# Neural-network predictions for known or invented materials (not first-principles results)

When amorphous 85.7ZnO–7.4In₂O₃–6.9Ga₂O₃ (mol%) is calculated with ML-r2SCAN+rVV10 (remark: a learned potential made the glass), the formation energy is -1.64 eV/atom.
We ran ML-r2SCAN+rVV10 on amorphous 62.1SiO₂–13B₂O₃–24.9MgO (mol%) (remark: a learned potential made the glass) and found that its formation energy is -2.87 eV/atom.
We ran ML-r2SCAN+rVV10 on amorphous 87.1SiO₂–7.5Al₂O₃–5.4CaO (mol%) (remark: a learned potential made the glass) and found that its formation energy is -3.01 eV/atom.
When amorphous 56.4SiO₂–22.7Ga₂O₃–11WO₃–9.8GeO₂ (mol%) is calculated with ML-r2SCAN+rVV10 (remark: a learned potential made the glass), the formation energy is -2.41 eV/atom.